Properties predicted by machine learning (not calculations).

formula	symmetry	functional	electronic permittivity
SrFeCr2O8	C2/m	ML-HSE	4.58
tetragonal BaZn2Ti2O7	No. 139	ML-r²SCAN	5.50